Task: estimate the ML-r²SCAN+rVV10 with HSE06 band edges result for orthorhombic perovskite-structured LaScO$_3$(001) covered by Sn(100).
Answer: n-SBH 2.28 eV

Task: estimate the ML-r²SCAN+rVV10 with HSE06 band edges result for rock salt-structured NaF(110) covered by Ba(110).
Answer: n-SBH 1.17 eV

Task: estimate the ML-r²SCAN+rVV10 with HSE06 band edges result for scheelite-structured HfGeO$_4$(112) covered by Sr(111).
Answer: n-SBH 2.06 eV

Q: What does ML-r²SCAN+rVV10 with HSE06 band edges give for Pt3Sn(111) on LaPO4(001) (monazite structure)?
A: The n-SBH is 3.88 eV.

Q: What does ML-r²SCAN+rVV10 with HSE06 band edges give for Al(001) on LaAlO3(11−20) (rhombohedral perovskite structure)?
A: The n-SBH is 1.05 eV.

Q: What does ML-r²SCAN+rVV10 with HSE06 band edges give for ilmenite-structured MgTiO$_3$(10$\bar{1}$4) covered by Ag(001)?
A: The n-SBH is 1.08 eV.

Q: What does ML-r²SCAN+rVV10 with HSE06 band edges give for Zn(0001) on MgWO4(010) (wolframite structure)?
A: The n-SBH is 0.84 eV.

Task: estimate the ML-r²SCAN+rVV10 with HSE06 band edges result for matlockite-structured LaOBr(001) covered by Ni(001).
Answer: n-SBH 1.42 eV